Surrogate-model predictions

## polar orthorhombic HfO₂, V_Hf-mediated P_Hf diffusion, q = -3
ML-estimated r²SCAN results
migration barrier: 3.56 eV